Estimated by a model fitted to DFT

monoclinic HfO2 (space group P21/c), Nb on Hf's site next to interstitial Hf by ML-HSE06 (remark: shallow levels aren't counted) -> transition level (5+/4+) above E_v 2.76 eV
sapphire (alumina), defect pair of a Ni interstitial defect and a Cl interstitial defect by estimated HSE06 (remark: shallow levels aren't counted) -> triple donor level (3+/2+) above E_v 2.2 eV
h-boron nitride (space group P6₃/mmc), defect pair of a N vacancy and Sb substituting for B by surrogate HSE06 (remark: shallow levels aren't counted) -> triple donor level (3+/2+) above E_v 0.47 eV
4H-silicon carbide, defect pair of a N interstitial defect and As substituting for C by surrogate HSE06 (remark: shallow levels aren't counted) -> double donor level (2+/+) above E_v 0.8 eV
monoclinic ZrO2 (space group P21/c), Ti on Zr's site next to interstitial Li by ML-predicted HSE06 (remark: shallow levels aren't counted) -> donor level (+/0) above E_v 3.38 eV
α-quartz silica, defect pair of Ga substituting for Si and As substituting for O by surrogate HSE06 (remark: shallow levels aren't counted) -> double donor level (2+/+) above E_v 1.5 eV
ordered Hf₀.₅Zr₀.₅O₂ (space group Pc), defect pair of N substituting for O and Ge substituting for Hf, ordered alloy phase by estimated HSE06 (remark: shallow levels aren't counted) -> transition level (3+/+) above E_v 2.05 eV